Machine-learning estimates, not calculations

ML-estimated r2SCAN+rVV10 gives hexagonal AlB2(0001) deposited on cubic V3Sb(111) a work of separation W_sep of 4.14 J m-2.
ML-estimated r2SCAN+rVV10 predicts that rhombohedral perovskite LaCuO3(01-12) deposited on orthorhombic GdScO3(100) (remark: this method failed a lab check: work of separation) has a work of separation W_sep of 2.43 J m-2.
ML-estimated r2SCAN+rVV10 gives orthorhombic ZrTe5(010) deposited on A15 Nb3Au(100) a work of separation W_sep of 1.98 J m-2.
ML-estimated r2SCAN+rVV10 predicts that MgCu2-type YPt2(110) deposited on tetragonal CoPt(101) has a work of separation W_sep of 3.2 J m-2.
ML-estimated r2SCAN+rVV10 gives orthorhombic BiTi8O7(010) deposited on hexagonal PdTe(10-10) a work of separation W_sep of 1.17 J m-2.
ML-estimated r2SCAN+rVV10 predicts that Hf(0001)/baddeleyite-structured HfO2(001) (remark: this method failed a lab check: a work of adhesion's change between two substrates) has a work of separation W_sep of 2.63 J m-2.
ML-estimated r2SCAN+rVV10 gives I4/mmm Hf3Te2(001) on I41md TaP(001) a work of separation W_sep of 1.91 J m-2.
ML-estimated r2SCAN+rVV10 predicts that Y(0001)/Mg-terminated KMgF3(001) (remark: this method failed a lab check: a work of adhesion's change between two substrates) has a work of separation W_sep of 0.64 J m-2.
ML-estimated r2SCAN+rVV10 predicts that orthorhombic Ni2Si(101) deposited on tetragonal ScVO4(101) (remark: this method failed a lab check: work of separation) has a work of separation W_sep of 1.12 J m-2.
ML-estimated r2SCAN+rVV10 gives orthorhombic HfSi(001) deposited on cubic HoTl(110) a work of separation W_sep of 2.25 J m-2.
ML-estimated r2SCAN+rVV10 predicts that orthorhombic YSi(010) deposited on hexagonal WN(10-10) has a work of separation W_sep of 2.37 J m-2.
ML-estimated r2SCAN+rVV10 gives P63/mmc SrAgP(0001) on Fm-3m CaF2(111) a work of separation W_sep of 0.55 J m-2.
ML-estimated r2SCAN+rVV10 predicts that Pd(111)/W2C(101) (remark: this method has passed no lab check, and failed one on pairs that react) has a work of separation W_sep of 4.27 J m-2.
ML-estimated r2SCAN+rVV10 gives cubic Cu3VS4(110) deposited on cubic La2Hf2O7(110) a work of separation W_sep of 0.77 J m-2.
ML-estimated r2SCAN+rVV10 predicts that Fm-3m AcH2(111) on I4/mmm NbGa3(101) has a work of separation W_sep of 2.03 J m-2.
ML-estimated r2SCAN+rVV10 gives trigonal TiS2(0001) deposited on rhombohedral KLaTe2(0001) a work of separation W_sep of 0.34 J m-2.